# Predictions of a model fitted to DFT for materials that may not exist

Compound & Symmetry & System & Functional & Remark & Result \\
\hline
trigonal GaAgGe$_{2}$Se$_{6}$ & P-31c, no. 163 & - & ML-r2SCAN+rVV10 & - & specific heat capacity at constant volume c$_{V}$ (T = 298 K) 0.30 J g⁻¹ K⁻¹ \\
LaMg(100) on ScPt(110) & - & - & ML-r2SCAN+rVV10 & - & Φ(LaMg) − Φ(ScPt) -1.1 eV \\
triclinic C$_{3}$BiH$_{9}$ & P-1, no. 2 & - & ML-r2SCAN+rVV10 & - & vibrational free energy at 1000 K 22 meV/atom \\
CsRbH2 & P4/nmm & - & ML-r2SCAN meta-GGA & - & density of states effective mass for electrons 0.9 m_0 \\
triclinic Fe$_{4}$VNb$_{8}$Te$_{3}$P$_{6}$O$_{50}$ & P1, no. 1 & - & ML-r2SCAN+U & - & elastic constant C$_{66}$ 39 GPa \\
orthorhombic GaCrSi & Fdd2, no. 43 & - & ML-r2SCAN meta-GGA & - & largest sphere-integrated spin magnetisation 1.8 Bohr magnetons \\
orthorhombic Sn$_{2}$AgTl$_{2}$F$_{7}$ & Cmm2, no. 35 & - & ML-r2SCAN+U+rVV10 & - & c-axis hole effective mass 4 m_0 \\
hexagonal AlMnY$_{3}$Se$_{7}$ & P6$_{3}$, no. 173 & - & ML-r2SCAN+rVV10 & - & separation of the two highest valence bands in the VBM spin channel 0.00 eV \\
rhombohedral Cu$_{4}$Pr$_{3}$Ba & R-3m, no. 166 & - & ML-r2SCAN meta-GGA & - & elastic constant C$_{11}$ 76 GPa \\
tetragonal HgSnZn$_{7}$Mg$_{23}$S$_{32}$ & P-4m2, no. 115 & calculated at 300 K & ML-r2SCAN meta-GGA & - & lattice heat conductivity 4 W/m-K \\
cubic MnVAsAl & F-43m, no. 216 & - & ML-r2SCAN meta-GGA & - & Debye velocity 3.5 km s⁻¹ \\
orthorhombic Y$_{4}$SiCSb & Cmcm, no. 63 & - & ML-r2SCAN meta-GGA & - & R(633 nm) 40 % \\
monoclinic ScAgF$_{4}$ & C2/c, no. 15 & - & ML-r2SCAN meta-GGA & - & transverse acoustic velocity 2.0 km s⁻¹ \\
CsLa9Ir4O24 & I4/m & - & ML-r2SCAN meta-GGA & - & band-gap shift per unit pressure -4 meV/GPa \\
orthorhombic Al$_{2}$SiO$_{5}$ & Pnnm, no. 58 & Fe replacing Al (FeAl), at the chemical potential limit most favorable to the defect & ML-r2SCAN with HSE06 band edges & further charges may be stable & defect formation energy ΔH$_{D}$,q (q = 0, E$_{F}$ = E$_{V}$) 0.3 eV \\
tetragonal BiIn$_{2}$Mg$_{3}$ & P4/mmm, no. 123 & - & ML-r2SCAN meta-GGA & - & cohesive energy 2.1 eV atom⁻¹ \\